# Output of a DFT surrogate for known or invented materials

## LiZn3Ga3AgAu3 [No. 38]
ML-r²SCAN results
formation energy: -0.2 eV per atom